Estimates for ideal, clean interfaces

{"compound": "AgYTe₂ (001) (P4̄2₁m)/AcOBr (001) (P4/nmm) stack", "method": "ML-predicted r²SCAN+rVV10", "ideal work of separation (W_sep) [J/m²]": 0.18}
{"compound": "CoGa₃ (001) (P4₂/mnm)/CuAu (110) (P4/mmm) stack", "method": "ML-predicted r²SCAN+rVV10", "ideal work of separation (W_sep) [J/m²]": 2.68}
{"compound": "Zn₂PN₃ (100) (Cmc2₁)/GdAlO₃ (100) (Pnma) stack", "method": "ML-predicted r²SCAN+rVV10", "ideal work of separation (W_sep) [J/m²]": 1.19}
{"compound": "P63/mmc TiSe(10-10) on Cmmm Nb5B6(010)", "method": "ML-predicted r²SCAN+rVV10", "ideal work of separation (W_sep) [J/m²]": 2.6}
{"compound": "KZnF₃ (110) (Pm3̄m)/ThS₂ (011) (Pnma) stack", "method": "ML-predicted r²SCAN+rVV10", "ideal work of separation (W_sep) [J/m²]": 1.47}
{"compound": "DyH₂ (111) (Fm3̄m)/Pd₃S (110) (Cmcm) stack", "method": "ML-predicted r²SCAN+rVV10", "ideal work of separation (W_sep) [J/m²]": 2.81}
{"compound": "CuZn(110) on Mo-ended SrMoO3(001) (cubic perovskite structure)", "method": "ML-predicted r²SCAN+rVV10", "remark": "this method has passed no lab check, and failed one on pairs that react", "separation work [J/m²]": 1.58}
{"compound": "NbPd₃ (112) (I4/mmm)/HfO₂ (110) (Fm3̄m) stack", "method": "ML-predicted r²SCAN+rVV10", "remark": "this method failed a lab check: work of separation", "ideal work of separation (W_sep) [J/m²]": 2.15}
{"compound": "TaAs (001) (I4₁md)/InBO₃ (101̄1) (R3̄c) stack", "method": "ML-predicted r²SCAN+rVV10", "remark": "this method failed a lab check: work of separation", "ideal work of separation (W_sep) [J/m²]": 2.23}
{"compound": "PtGe₂ (110) (Pnnm)/Na (110) (Im3̄m) stack", "method": "ML-predicted r²SCAN+rVV10", "ideal work of separation (W_sep) [J/m²]": 1.16}
{"compound": "Mo₂GaC (0001) (P6₃/mmc)/PtSi (101) (Pnma) stack", "method": "ML-predicted r²SCAN+rVV10", "ideal work of separation (W_sep) [J/m²]": 4.32}
{"compound": "Rh₂P (100) (Fm3̄m)/CuSbS₂ (001) (Pnma) stack", "method": "ML-predicted r²SCAN+rVV10", "remark": "this method failed a lab check: work of separation", "ideal work of separation (W_sep) [J/m²]": 2.98}
{"compound": "P63/mmc Dy(0001) on R-3 La4Ti3O12(01-12)", "method": "ML-predicted r²SCAN+rVV10", "remark": "this method failed a lab check: work of separation", "ideal work of separation (W_sep) [J/m²]": 2.02}
{"compound": "NiAl (110) (Pm3̄m)/AgGaSe₂ (101) (I4̄2d) stack", "method": "ML-predicted r²SCAN+rVV10", "remark": "this method failed a lab check: work of separation", "ideal work of separation (W_sep) [J/m²]": 1.44}
{"compound": "ThIr₅ (0001) (P6/mmm)/SrN₂O₆ (111) (Pa3̄) stack", "method": "ML-predicted r²SCAN+rVV10", "remark": "this method failed a lab check: work of separation", "ideal work of separation (W_sep) [J/m²]": 0.86}
{"compound": "Fd-3m Bi2Ru2O7(111) on P63/mmc BN(0001)", "method": "ML-predicted r²SCAN+rVV10", "remark": "this method failed a lab check: work of separation", "ideal work of separation (W_sep) [J/m²]": 0.44}